Approximate values from a learned model for possibly hypothetical materials (not first-principles results).

Q: What does ML-DFT (r2SCAN) give for Ga₃Sn₅Sr₂ (space group P4̄m2)?
A: The intraband plasma frequency is 5.28 eV.

Q: What does ML-DFT (r2SCAN) give for Pd7Au3Zn2 (space group Fmmm)?
A: The intraband plasma frequency is 5.13 eV.

Q: What does ML-r²SCAN+rVV10 give for La8GeCe3Co4 (space group R-3m)?
A: The intraband plasma frequency is 2.27 eV.

Q: What does ML-DFT (r2SCAN) give for Hf₂In₈Ir₉Pt₃Ti₆ (space group P6̄m2)?
A: The intraband plasma frequency is 2.21 eV.

Task: estimate the ML-DFT (r2SCAN) result for Ag₄CaPd₂Rh (space group R3̄m).
Answer: intraband plasma frequency 4.08 eV

Q: What does ML-DFT (r2SCAN) give for Au₂Cu₄In₄La₃Si₃ (space group P6̄m2)?
A: The intraband plasma frequency is 3.47 eV.

Q: What does ML-DFT (r2SCAN) give for ordered V₃Sn₀.₅Ge₀.₅ (space group P4mm)?
A: The intraband plasma frequency is 2.23 eV.

Q: What does ML-DFT (r2SCAN) give for In₆ScYb₅ (space group Cmmm)?
A: The intraband plasma frequency is 3.38 eV.

Task: estimate the ML-DFT (r2SCAN) result for CoSc (space group Cmcm).
Answer: intraband plasma frequency 2.19 eV

Task: estimate the ML-DFT (r2SCAN) result for V6Mo5Ir (space group Immm).
Answer: intraband plasma frequency 5.70 eV

Q: What does ML-DFT (r2SCAN) give for Ga₂HfPd₉ (space group P4/mmm)?
A: The intraband plasma frequency is 3.49 eV.

Task: estimate the ML-DFT (r2SCAN) result for InMnY₃ (space group Cmcm).
Answer: intraband plasma frequency 2.04 eV

Q: What does ML-r²SCAN+rVV10 give for In₂La₄Se (space group R3̄m)?
A: The intraband plasma frequency is 1.79 eV.

Task: estimate the ML-DFT (r2SCAN) result for ZrCo2Ru2 (space group P21/m).
Answer: intraband plasma frequency 2.87 eV

Task: estimate the ML-DFT (r2SCAN) result for GaIr₆Pd (space group P4/mmm).
Answer: intraband plasma frequency 5.26 eV

Task: estimate the ML-DFT (r2SCAN) result for AlBa₂FeGe₅Mn₃ (space group C2/m).
Answer: intraband plasma frequency 1.51 eV